To the reader: each result here is what a machine-learned model estimates the named functional would give, not a calculation or measurement. Some random noise has been added.

Surrogate HSE06 predicts the defect-pair binding energy (all species neutral, positive for attraction) for a single O atom replacing Si as a nearest neighbour of substitutional Ni on the Ge site in SiGe (F-43m) to be 1.9 eV.
What does surrogate HSE06 give for the interstitial-to-cluster binding energy of Ge containing a single O interstitial attached to a single SbV defect (remark: all defects neutral)? about 1.7 eV.
The entry for interstitial vanadium and an extra vanadium atom between lattice sites on neighbouring sites in Ge (remark: all defects neutral) records the surrogate HSE06 defect-defect binding energy as 1.99 eV.
For a system consisting of interstitial F and an interstitial Al atom side by side in SiGe, ordered as zinc blende (the real alloy is random), the surrogate HSE06 pairing energy (isolated neutral defects minus neutral pair, positive if bound) is about 1.2 eV.
Question: For the defect in silicon made by adding an interstitial B atom to a monovacancy with four Ga substituted in its first shell (remark: all defects neutral), what is the incremental interstitial binding energy in surrogate HSE06? Answer: 3.6 eV.
Note that the surrogate HSE06 interstitial trapping energy for the B interstitial held at the vacancy-dopant cluster Ga3V in Si (Fd-3m) (remark: all defects neutral) is 4.9 eV.
The surrogate HSE06 prediction for the neutral-interstitial binding energy of one Au atom in an interstitial position bound to a vacancy with four N on neighbouring lattice sites in silicon is 1.4 eV.
The surrogate HSE06 total binding energy (energy released on assembling the neutral cluster from isolated neutral defects) for a single BeP2V defect in Si (Fd-3m) is 5.20 eV.
Property: neutral complex binding energy; system: the Na_Si substitutional defect adjacent to the Bi_Si substitutional defect in Si (Fd-3m); surrogate HSE06 value: 2.3 eV.
This section concerns Sc on the Ge sublattice paired with an extra O atom between lattice sites at nearest-neighbour distance in SiGe, ordered as zinc blende (the real alloy is random), whose defect binding energy (pair and separate parts all uncharged, positive means bound) in surrogate HSE06 is 1.6 eV.
Next is one S atom in an interstitial position held at the vacancy-centred As3V cluster in germanium (remark: all defects neutral), where surrogate HSE06 puts the interstitial trapping energy at 1.7 eV.
Estimated neutral-state binding energy for an interstitial Ni atom and interstitial Zn in adjacent positions in the SiGe, ordered as zinc blende (the real alloy is random) lattice (surrogate HSE06): 0.8 eV.
If you need the defect binding energy (pair and separate parts all uncharged, positive means bound) for a single Zn interstitial directly beside the Ti interstitial in silicon, surrogate HSE06 gives 1.0 eV.
Estimated total complex binding energy (summed formation energies of the neutral constituents minus that of the neutral cluster) for a vacant site bordered by two Ge and one S in substitutional positions in Si (surrogate HSE06): 3.9 eV.
For a single Na interstitial directly beside a single Cr interstitial in SiGe, ordered as zinc blende (the real alloy is random), we find the surrogate HSE06 pair binding strength (energy by which the neutral pair lies below its separate neutral constituents) to be 0.66 eV.
